Surrogate-model predictions

According to estimated r2SCAN+rVV10, a VRh<sub>3</sub>(100)/Ir<sub>3</sub>Si<sub>4</sub>(100) stack has a W<sub>sep</sub> of 4.4 J/m².
At the estimated r2SCAN+rVV10 level, a hexagonal Co(0001)/trigonal La<sub>2</sub>O<sub>3</sub>(0001) stack (remark: this method failed a lab check: work of separation) shows a W<sub>sep</sub> of 1.3 J/m².
At the estimated r2SCAN+rVV10 level, a Nb(100)/NbP(001) stack shows a W<sub>sep</sub> of 6.1 J/m².
At the estimated r2SCAN+rVV10 level, a CrB(111)/Cu<sub>3</sub>Al(001) stack shows a W<sub>sep</sub> of 3.2 J/m².
At the estimated r2SCAN+rVV10 level, a Pt(111)/FeBO<sub>3</sub>(10-14) stack (remark: this method failed a lab check: work of separation) shows a W<sub>sep</sub> of 1.1 J/m².
According to estimated r2SCAN+rVV10, a LaYO<sub>3</sub>(100)/BeS(110) stack has a W<sub>sep</sub> of 1.4 J/m².
At the estimated r2SCAN+rVV10 level, a CuAl<sub>2</sub>(110)/Au(100) stack shows a W<sub>sep</sub> of 2.9 J/m².
At the estimated r2SCAN+rVV10 level, P63/mmc Nb2AlC(0001) on P-62m CaAgP(10-10) (remark: this method failed a lab check: work of separation) shows a W<sub>sep</sub> of 3.4 J/m².
According to estimated r2SCAN+rVV10, a Ti<sub>8</sub>C<sub>5</sub>(0001)/Ti<sub>3</sub>AlN(111) stack has a W<sub>sep</sub> of 5.9 J/m².
According to estimated r2SCAN+rVV10, R-3m RbNdO2(0001) on Cmcm KCuO2(110) has a W<sub>sep</sub> of 0.7 J/m².
According to estimated r2SCAN+rVV10, a RbNdO<sub>2</sub>(10-14)/CaCd<sub>2</sub>As<sub>2</sub>(10-11) stack has a W<sub>sep</sub> of 0.6 J/m².
According to estimated r2SCAN+rVV10, Fm-3m PaN(100) on Fd-3m C(110) (remark: this method failed a lab check: work of separation) has a W<sub>sep</sub> of 3.8 J/m².
According to estimated r2SCAN+rVV10, an Ag<sub>2</sub>O(100)/trigonal La<sub>2</sub>O<sub>3</sub>(0001) stack has a W<sub>sep</sub> of 1 J/m².
At the estimated r2SCAN+rVV10 level, an Al(111)/LaZn<sub>5</sub>(0001) stack shows a W<sub>sep</sub> of 2.3 J/m².
According to estimated r2SCAN+rVV10, La(111) on top of TiSi(110) (remark: this method has passed no lab check, and failed one on pairs that react) has a W<sub>sep</sub> of 2.4 J/m².
At the estimated r2SCAN+rVV10 level, a Cu<sub>2</sub>GeTe<sub>3</sub>(010)/ScAl<sub>3</sub>(100) stack shows a W<sub>sep</sub> of 1.3 J/m².